All results below come from a machine-learned surrogate that estimates what the named method would give; none is a calculation or measurement. Some random noise has been added.

Note that the surrogate r2SCAN+rVV10 work of adhesion (energy per area to part the interface into relaxed surfaces, leaving the impurity where the energy is lower) for Pd(001) deposited over 5.7 atoms of F per square nanometre on C-ended WC(0001) (tungsten carbide structure) (remark: this method has passed no lab check, and failed one on pairs that react) is 2.0 J/m2.
The predicted interfacial work of separation for Nb(110) bonded to LiYF4(101) (scheelite structure) with 12.0 Al atoms per square nanometre in between (remark: not checked against measurements), using surrogate r2SCAN, is 0.8 J/m².
The relaxed separation work for the Ga(010)/Y2O3(110) (bixbyite structure) stack with 0.88 ML of Ti between the layers (remark: not checked against measurements), according to surrogate r2SCAN, is about 2.0 J/m2.
The surrogate r2SCAN+rVV10 data give the relaxed separation energy per unit area for the Sn(100)/rock salt-type ZrN(001) boundary decorated with B at a coverage of 1/3 ML (remark: this method has passed no lab check, and failed one on pairs that react) as about 1.92 J/m2.
Using surrogate r2SCAN+rVV10, we find that the relaxed separation work for α-MoB-type MoB(110) coated with Ce(111), with 12.1 O atoms per square nanometre at the boundary (remark: this method has passed no lab check, and failed one on pairs that react) is about 0.7 J/m².
Surrogate r2SCAN predicts the relaxed separation energy per unit area for the Cu(111)/Hf-ended HfB2(0001) (aluminium diboride structure) interface after the addition of 2.6 atoms of Al per square nanometre (remark: not checked against measurements) to be 3.7 J/m2.
When the RuAl(110)/bixbyite-type In2O3(110) interface with Cr at 8.3 atoms per nm² (remark: not checked against measurements) is treated with surrogate r2SCAN, the relaxed work of separation (cost per unit area of detaching the film, with the impurity on the more favourable face) is 2.6 J/m².
Property: relaxed separation work; system: a film of Pt(001) on Y2Si2O7(110) (thortveitite structure) with S at an areal density of 8.8 nm^-2 at the interface (remark: not checked against measurements); surrogate r2SCAN value: 0.1 J/m².
Note that the surrogate r2SCAN+rVV10 work of separation after relaxation for a film of Sr(111) on N-ended Ta2N(-12-11) (ε-Fe2N structure) with H at 6.9 atoms per nm² at the interface (remark: this method has passed no lab check, and failed one on pairs that react) is 1.7 J/m2.
The surrogate r2SCAN number for the relaxed separation work (lower of the values for leaving the impurity on the film or on the substrate) of RuAl(110) bonded to VC(110) (rock salt structure) with Ti impurities at 1.1e15 cm⁻² in between (remark: not checked against measurements) is 4.1 J/m².
Checked the surrogate r2SCAN relaxed adhesion energy (work per area to split the interface, minimized over which surface keeps the impurity) for Re(0001) bonded to β-silicon nitride-type Si3N4(0001) with an amount of B equivalent to 0.86 ML in between (remark: not checked against measurements) and got about 3.4 J/m2.
The interfacial work of separation that surrogate r2SCAN assigns to Pd(001) on YTaO4(010) (M′-fergusonite structure) with an amount of N equivalent to 0.43 ML trapped beneath the film (remark: not checked against measurements) is 0.29 J/m2.
Using surrogate r2SCAN+rVV10, we find that the work of separation after relaxation for rutile-type GeO2(110) covered first with 13.1 atoms/nm² of H and then with CuPd(110) (remark: this method failed a lab check: a work of adhesion's change between two substrates) is 0.94 J/m².
For the Bi(0001)/Mo2N(100) (anti-anatase structure) interface with an amount of H equivalent to 0.43 ML (remark: this method has passed no lab check, and failed one on pairs that react), surrogate r2SCAN+rVV10 gives the relaxed work of separation (impurity left on the energetically preferred surface) as about 1.0 J/m².
For reference, the surrogate r2SCAN+rVV10 relaxed work of separation (impurity left on the energetically preferred surface) for an interface holding 1.67 ML of S between Na(110) and TaN(001) (rock salt structure) (remark: this method has passed no lab check, and failed one on pairs that react) is about 1.3 J/m².
What does surrogate r2SCAN give for the interfacial work of separation of Cu(111) deposited over O at 0.38 monolayer coverage on calcium hexaboride-type YB6(111) (remark: not checked against measurements)? 0.5 J/m².
Q: What is the surrogate r2SCAN relaxed separation work for Ga(010) in contact with WSi-ended W5Si3(110) (W5Si3 structure) across an interface containing S at an areal density of 8.0 nm^-2 (remark: not checked against measurements)? A: 0.4 J/m².
